Crystal  Theory  Remark  Electron barrier height [eV]
gallium selenide monolayer/HfSiS interface  ML-r²SCAN+rVV10 with HSE06 band edges  this method failed a lab check  1.4
h-BN monolayer/niobium nitride (100) interface  ML-r²SCAN+rVV10 with HSE06 band edges  this method failed a lab check  1.3
indium monoselenide monolayer/AuIn2 (111) interface  ML-r²SCAN+rVV10 with HSE06 band edges  this method failed a lab check  0.2
arsenene monolayer/gold (110) interface  ML-r²SCAN+rVV10 with HSE06 band edges  this method failed a lab check  0.6
monolayer α-In2Se3 (tetrahedral In down) on Pd(100)  ML-r²SCAN+rVV10 with HSE06 band edges  this method failed a lab check  0.4
germanium selenide monolayer/iron (110) interface  ML-r²SCAN+rVV10 with HSE06 band edges  this method failed a lab check  1.0
tin disulfide monolayer/tantalum nitride (100) interface  ML-r²SCAN+rVV10 with HSE06 band edges  this method failed a lab check  0.3
gallium telluride monolayer/nickel disilicide (110) interface  ML-r²SCAN+rVV10 with HSE06 band edges  this method failed a lab check  0.9
monolayer ZrS2 on NbSe2  ML-r²SCAN+rVV10 with HSE06 band edges  this method failed a lab check  0.7
zirconium triselenide monolayer/Ti2CCl2 interface  ML-r²SCAN+rVV10 with HSE06 band edges  this method failed a lab check  0.4
platinum disulfide monolayer/iridium (111) interface  ML-r²SCAN+rVV10 with HSE06 band edges  this method failed a lab check  1.3
α-In2Se3 monolayer (tetrahedral indium down)/yttrium (0001) interface  ML-r²SCAN+rVV10 with HSE06 band edges  this method failed a lab check  0.4
tin selenide monolayer/thallium (0001) interface  ML-r²SCAN+rVV10 with HSE06 band edges  this method failed a lab check  0.5
h-BN monolayer/zirconium ditelluride interface  ML-r²SCAN+rVV10 with HSE06 band edges  this method failed a lab check  3.9
MoSSe monolayer (S side down)/Td-MoTe2 interface  ML-r²SCAN+rVV10 with HSE06 band edges  this method failed a lab check  0.4
tin diselenide monolayer/platinum (100) interface  ML-r²SCAN+rVV10 with HSE06 band edges  this method failed a lab check  0.2